{"formula": "Ca8Nb3Cr4SbO24", "sg": "P21/c", "case": "(11-3) surface", "xc": "ML-r2SCAN", "γ_surf [J/m2]": 1.4}
{"formula": "MnSr23Ru8O32", "sg": "Pmmm, orthorhombic", "xc": "ML-PBE0", "estimated E_gap [eV]": 1.7}
{"formula": "Mg2TiO4", "sg": "Fd-3m", "case": "Mg migration by the vacancy mechanism, charge: 2, path: the easiest", "xc": "ML-r2SCAN+U on a learned potential's paths", "migration barrier Em [eV]": 0.9}
{"formula": "IrLu on amorphous Al2O3", "xc": "ML-r2SCAN", "remark": "a learned potential made the glass", "unrelaxed W_sep [J/m2]": 2.8}